These notes report only estimates from a machine-learned model of what the named methods would give, not calculations or measurements. Some random noise has been added.

Within the ML-predicted DFT-r2SCAN approximation, the best-site segregation energy for the lithium interstitial sitting between the Ru (hcp) film and the SiGe (110) surface (remark: an idealized interface) takes the value -1.19 eV.
[ML-predicted DFT-r2SCAN] The interface segregation energy (lowest-energy interface site minus semiconductor bulk site) for arsenic at a site normally held by Si at the interface between ErSi (CrB type) and SiGe (001) (remark: an idealized interface) is -1.9 eV.
In ML-predicted DFT-r2SCAN, the bulk-to-interface transfer energy (dopant energy at the best interface site minus that in the semiconductor) associated with indium at a site normally held by Si at the La/Si (110) interface (remark: an idealized interface) is -1.5 eV.
Going by ML-predicted DFT-r2SCAN, the interface segregation energy for one aluminum atom in place of a host Si atom at the interface that SiGe (001) forms with In (remark: an idealized interface) should be -0.40 eV.
Using ML-predicted DFT-r2SCAN, we find that the dopant segregation energy for magnesium substituting for Si at the boundary between Si (001) and a film of IrO2 (remark: an idealized interface) is -2.8 eV.
In ML-predicted DFT-r2SCAN, the interfacial segregation energy (energy at the preferred interface site, taking the semiconductor interior as zero) associated with the SrSi (relaxed from COD 1538529)/Si (110) interface with an interstitial scandium atom (remark: an idealized interface) is -1.4 eV.
Within the ML-predicted DFT-r2SCAN approximation, the dopant segregation energy (best interface site relative to the semiconductor interior, negative if the interface is preferred) for an interstitial tantalum atom at the Ge (111) face beneath a layer of Hf5Si3 (remark: an idealized interface) takes the value -2.7 eV.
Property: dopant segregation energy (positive if the dopant prefers the semiconductor interior to every interface site); system: the CaGe (CrB type)/Si (110) interface with palladium at an interstitial site (remark: an idealized interface); ML-predicted DFT-r2SCAN value: -1.5 eV.
For a system consisting of one aluminum atom in place of a host Ge atom at the CaSi (CrB type)/Ge (001) interface (remark: an idealized interface), the ML-predicted DFT-r2SCAN segregation energy per atom (most stable interface position minus a position inside the semiconductor) is -0.6 eV.
This section concerns the Ni2Si/SiGe (110) heterointerface hosting the Ni_i defect (remark: an idealized interface), whose segregation energy (best interface site versus semiconductor bulk, negative values favour pile-up) in ML-predicted DFT-r2SCAN is -1.6 eV.
The segregation energy (negative when the best interface site is more stable than a site inside the semiconductor) obtained with ML-predicted DFT-r2SCAN for a single gold interstitial at the V/Ge (110) interface (remark: an idealized interface) is -2.6 eV.
For an extra lithium atom between lattice sites at the interface of SiGe (001) with an overlayer of Nb3Au (remark: an idealized interface), the dopant segregation energy (best interface site relative to the semiconductor interior, negative if the interface is preferred) expected from ML-predicted DFT-r2SCAN is -0.49 eV.
For a system consisting of an interface between YGe and Si (111) containing indium on the Si sublattice (remark: an idealized interface), the ML-predicted DFT-r2SCAN dopant segregation energy is -1.9 eV.
